Machine-learning estimates, not calculations

{"compound": "HfO2", "space_group": "Pca21", "system": "interstitial Ru diffusion, polar orthorhombic, charge +4", "method": "ML-estimated HSE06", "activation energy for migration [eV]": 3.25}
{"compound": "ZrO2", "space_group": "P42/nmc", "system": "Te_O–V_O pair in the +2 charge state, tetragonal", "method": "estimated r2SCAN", "migration barrier [eV]": 2.48}
{"compound": "rock-salt MgO", "system": "Ge on Mg's site next to interstitial Cu", "method": "estimated HSE06", "remark": "shallow levels aren't counted", "ε(-2/-3) referenced to the valence band edge [eV]": 6.38}
{"compound": "crystalline InGaZnO4, with Ga and Zn ordered in rows", "system": "single B atom replacing In directly beside an extra O atom between lattice sites", "method": "estimated HSE06", "E_B (neutral) [eV]": 0.73}
{"compound": "diamond", "system": "Bi_C-P_C complex", "method": "ML-predicted HSE06", "complex binding energy for total charge +2 [eV]": -2.95}
{"compound": "cubic Sc2O3", "space_group": "Ia-3", "system": "Mg substituting for Sc beside substitutional B on the Sc sublattice", "method": "ML-predicted HSE06", "remark": "shallow levels aren't counted", "transition level above valence band (+1/0) [eV]": 0.98}
{"compound": "α-quartz SiO2", "system": "1NN complex of K at an interstitial site with the Si monovacancy", "method": "surrogate HSE06", "pair binding energy at total charge 0 [eV]": 3.41}
{"compound": "4H-SiC", "system": "Be occupying one Si site next to O at a site normally held by Si", "method": "estimated HSE06", "binding energy of the pair in charge state +1 [eV]": 1.57}
{"compound": "zinc-blende ZnS", "system": "In on the Zn site paired with substitutional Sc on the Zn sublattice", "method": "estimated HSE06", "remark": "shallow levels aren't counted", "ε(+2/+1) measured down from the conduction band edge [eV]": 0.67}
{"compound": "aluminium nitride", "system": "defect pair of a vanadium interstitial and a carbon interstitial", "method": "surrogate HSE06", "remark": "shallow levels aren't counted", "transition level above valence band (+5/+3) [eV]": 0.09}
{"compound": "zinc-blende AlAs", "system": "complex of La at an Al site and substitutional Ti on the Al sublattice", "method": "ML-HSE06", "binding energy at E_F = the valence band's top [eV]": 0.17}
{"compound": "In0.5Ga0.5As, with In and Ga in alternate (001) planes (the real alloy is mostly random)", "system": "Ca on the Ga sublattice immediately neighbouring the O interstitial", "method": "surrogate HSE06", "binding energy associated with Ca_Ga(-1) + O_i(0) → Ca_Ga–O_i(-1) [eV]": 0.23}
{"compound": "anatase TiO2", "system": "first-neighbour pair formed by a single As atom replacing Ti and a single Al atom replacing Ti", "method": "surrogate HSE06", "fixed-charge binding energy for Al_Ti(+1) + As_Ti(+1) → Al_Ti–As_Ti(+2) [eV]": 0.28}
{"compound": "diamond-cubic Ge", "space_group": "Fd-3m", "system": "Te on the Ge site next to a Be atom at an interstitial site", "method": "ML-estimated HSE06", "pair binding energy at total charge +2 [eV]": 0.56}
{"compound": "HfZrO4", "space_group": "Pc", "system": "lithium in place of one hafnium atom next to tantalum in place of one hafnium atom, an ordered alloy", "method": "estimated HSE06", "remark": "shallow levels aren't counted", "transition level above valence band (+2/+1) [eV]": 0.49}
{"compound": "zinc-blende ZnSe", "system": "interstitial Ga atoms in the +3 charge state", "method": "surrogate r2SCAN", "energy barrier for diffusion (excluding formation) [eV]": 1.2}
{"compound": "β-Ga2O3", "system": "vacancy-assisted Re on Ga sites (with V_Ga), q = +1", "method": "ML-estimated HSE06", "kinetic barrier to long-range diffusion [eV]": 3.08}
{"compound": "GeO2", "space_group": "P3121", "system": "mobile interstitial Ga in charge state -1, α-quartz", "method": "estimated HSE06", "long-range migration barrier [eV]": 0.98}
{"compound": "fluorite CeO2", "system": "Ge-on-Ce substitution and Si occupying one O site on neighbouring sites", "method": "surrogate HSE06", "binding energy in the neutral charge state [eV]": 2.13}
{"compound": "wurtzite GaN", "system": "F substituting for N paired with C on the N sublattice at nearest-neighbour distance", "method": "ML-predicted HSE06", "complex binding energy, C_N(-1) + F_N(0) → C_N–F_N(-1) [eV]": 0.42}
{"compound": "zinc-blende GaAs", "system": "one Ga atom in place of a host As atom with the Cl_i defect as its nearest neighbour", "method": "surrogate HSE06", "defect-pair binding energy for Ga_As(-2) + Cl_i(+1) → Ga_As–Cl_i(-1) [eV]": 1.49}
{"compound": "zinc-blende InP", "space_group": "F-43m", "system": "As_In-As_P complex", "method": "ML-predicted HSE06", "defect-pair binding energy for As_In(0) + As_P(0) → As_In–As_P(0) [eV]": 0.53}
{"compound": "wurtzite ZnO", "space_group": "P63mc", "system": "Sn occupying one Zn site with an interstitial Li atom as its nearest neighbour", "method": "surrogate HSE06", "binding energy (positive if they attract) (Fermi level at the conduction band's bottom) [eV]": 0.06}
{"compound": "SiGe, ordered as zinc blende (the real alloy is random)", "system": "S_Si substitutional defect and substitutional Sb on the Ge site side by side", "method": "surrogate HSE06", "binding energy (positive if they attract) (S_Si(0) + Sb_Ge(+1) + e⁻ → S_Si–Sb_Ge(0)) [eV]": 0.8}